BeW3O7 (P63) by ML-r2SCANh → electronic contribution to the dielectric constant 6.65
a-Ta–Si–Al–O (19.7 at.% Ta, 6.5 at.% Si, 4.6 at.% Al and 69.2 at.% O) by ML-r2SCAN with HSE06's shift (remark: a learned potential made the glass; this method failed a lab check) → predicted optical band gap Eg from the Tauc plot 4.87 eV
PuFr₄O₅ (I4, No. 79) by ML-r2SCAN+rVV10 → predicted electronic band gap 1.23 eV
a-Zr–Sr–Si–O (22.8 at.% Zr, 14.1 at.% Sr, 1.1 at.% Si and 62 at.% O) by ML-r2SCAN+rVV10 (remark: a learned potential made the glass) → energy of formation ΔEf -3.53 eV per atom
GeVO₅B (P1̄, No. 2) by ML-r2SCAN+U → bulk modulus B 179 GPa
Mo₂TaN₃(001) surface (C2/m, No. 12) by ML-r²SCAN → surface energy γ 1.89 J m-2
Hf₂P₂O₇ (C2/m, No. 12) by ML-r2SCAN+U → predicted electronic band gap 3.62 eV
Cu₂Y(202̄1) surface (P6/mmm, No. 191) by ML-r²SCAN → work function φ 3.43 eV
Ag₂Zn₂Pm₂NaRb (Cmc2₁, No. 36) by ML-r²SCAN (remark: 4f levels left out) → predicted electronic band gap 0.00 eV
V₄Bi₆SrO₂₀ (P1̄, No. 2), substitutional Li on the Sr site, growth conditions giving the lowest defect formation energy by ML-r2SCAN with HSE06 band edges (remark: further charges may be stable) → energy of defect formation with the Fermi level at the gap centre 0.33 eV
InYTe₃ (Cmc2₁, No. 36), Te interstitial by ML-r2SCAN+rVV10 with HSE06 band edges (remark: further charges may be stable) → charge-state transition level (+/0) referenced to the VBM 0.18 eV
interface of In₀.₄₃₇₅Al₀.₅₆₂₅As₀.₅Sb₀.₅ with ZnS₀.₁₂₅Te₀.₈₇₅, strained to InAs₀.₅₆₂₅P₀.₄₃₇₅ (110) by ML-HSE06+SOC (remark: this method failed a lab check) → electron barrier from In₀.₄₃₇₅Al₀.₅₆₂₅As₀.₅Sb₀.₅ into ZnS₀.₁₂₅Te₀.₈₇₅ 0.29 eV
a-SiP (atomic ratio Si:P = 78:22, 2.101 g/cc) by ML-r2SCAN+rVV10 (remark: a learned potential made the glass) → energy of formation ΔEf 0.19 eV per atom
two-layer ThTe₂ by ML-r2SCAN+rVV10 (remark: this method failed a lab check) → reversible work of separation per unit interface area 0.255 J m-2
amorphous In67Al21Ga12 oxide by ML-r²SCAN (remark: a learned potential made the glass) → static k value 14.1
TiZrN₂ (P6₃/mmc, No. 194) by ML-r²SCAN → bulk modulus B 270 GPa
4H-SiC channel with an a-Hf₀.₉Sc₀.₁O₁.₉₅ dielectric by ML-r2SCAN with hybrid band edges (remark: a learned potential made the glass; this method failed a lab check) → CBO (Hf₀.₉Sc₀.₁O₁.₉₅ minus 4H-SiC) 0.86 eV
Mg2Cd2Te3S (C2), Mg vacancy by ML-DD-RSH-CAM (remark: further charges may be stable) → acceptor ionization energy (0/-) 1.13 eV
amorphous Mg35Zn33Sn32 oxide by ML-r²SCAN (remark: a learned potential made the glass) → static k value 13.2
Pt₃Pd₄Rh (Pmm2, No. 25) by ML-r²SCAN → bulk modulus B 218 GPa
YOsIr (Imma), (001) surface by ML-r²SCAN → work function φ 3.74 eV
Hf₃Te₄ (R3̄m, No. 166), single Hf ↔ Te site swap, charge: 0 by ML-r2SCAN+rVV10 → close anti-site pair energy 4.75 eV
CuS₂ on 6H-SiC(0001) by ML-r2SCAN with HSE06 band edges (remark: this method failed a lab check) → ΦBn 0.45 eV
TiCa₂O₄ (P4₁22, No. 91) by ML-r²SCAN → me* 4.3 mₑ